Neural-network predictions for materials that may not exist (not simulated directly).

ML-r2SCAN+rVV10 predicts that cubic ZnS(110)/TaVO5(100) (remark: this method failed a lab check) has a work of separation of 0.4 J/m².
ML-r2SCAN+rVV10 predicts that ScSi(010)/Hf2Ge(211) (remark: this method failed a lab check) has a work of separation of 2.4 J/m².
ML-r2SCAN+rVV10 gives CoSi2(110)/Nb2N(10-10) (P-31m) (remark: this method failed a lab check) a work of separation of 3.6 J/m².
ML-r2SCAN+rVV10 predicts that AgAlSe2(101)/TaAs2(10-1) (remark: this method failed a lab check) has a work of separation of 0.6 J/m².
ML-r2SCAN+rVV10 gives TaS2(0001)/cubic ZnS(110), coincidence cell 2 (remark: this method failed a lab check) a work of separation of 0.2 J/m².
ML-r2SCAN+rVV10 predicts that Be(0001)/VTc(111) (remark: this method failed a lab check) has a work of separation of 4.2 J/m².
ML-r2SCAN+rVV10 predicts that Pm-3m NdB6(111) on Pnnm FeP2(101) (remark: this method failed a lab check) has a work of separation of 2.2 J/m².
ML-r2SCAN+rVV10 gives Fm-3m Ir(111) on Fm-3m BaSe(100) (remark: this method failed a lab check) a work of separation of 1.3 J/m².
ML-r2SCAN+rVV10 predicts that Ho2O2Se(0001)/Al4CO4(010) (remark: this method failed a lab check) has a work of separation of 1.2 J/m².
ML-r2SCAN+rVV10 predicts that AgInTe2(110)/Cu2ZnSiTe4(001) (remark: this method failed a lab check) has a work of separation of 0.4 J/m².
ML-r2SCAN+rVV10 predicts that NaBr(100)/TaIr3(110) (remark: this method failed a lab check) has a work of separation of 1.0 J/m².
ML-r2SCAN+rVV10 predicts that Ti3B4(001)/TiH2(112), coincidence cell 2 (remark: this method failed a lab check) has a work of separation of 2.9 J/m².
ML-r2SCAN+rVV10 gives ScPd3(100)/Ag2SO4(111), coincidence cell 2 (remark: this method failed a lab check) a work of separation of 1.9 J/m².
ML-r2SCAN+rVV10 gives Nb2GaC(0001)/PdF4(110) (remark: this method failed a lab check) a work of separation of 6.5 J/m².
ML-r2SCAN+rVV10 predicts that KLaS2(10-14)/Hf2Ge(112) (remark: this method failed a lab check) has a work of separation of 1.4 J/m².
ML-r2SCAN+rVV10 gives AlGaAs2(100) [zincblende (110)]/LaPb3(100) (remark: this method failed a lab check) a work of separation of 1.2 J/m².
ML-r2SCAN+rVV10 gives SiO2(110) (I-42d)/Rb2SnCl6(111), coincidence cell 2 (remark: this method failed a lab check) a work of separation of 0.7 J/m².
ML-r2SCAN+rVV10 gives HfIr3(100)/BiOF(001) (remark: this method failed a lab check) a work of separation of 1.4 J/m².
ML-r2SCAN+rVV10 gives NaCl(100)/Zn2V2O7(021) (remark: this method failed a lab check) a work of separation of 0.4 J/m².
ML-r2SCAN+rVV10 predicts that ScTe(10-10)/TiO(20-1) (remark: this method failed a lab check) has a work of separation of 0.9 J/m².
ML-r2SCAN+rVV10 gives R-3 MgPdF6(0001) on Pnnm In4Se3(010) (remark: this method failed a lab check) a work of separation of 1.8 J/m².
ML-r2SCAN+rVV10 predicts that HfN(100)/Xe(110) (remark: this method failed a lab check) has a work of separation of 0.2 J/m².
ML-r2SCAN+rVV10 predicts that TeO3(11-20)/Si(100) (remark: this method failed a lab check) has a work of separation of 4.9 J/m².
ML-r2SCAN+rVV10 gives K2SiF6(110)/cubic GeTe(100) (remark: this method failed a lab check) a work of separation of 0.2 J/m².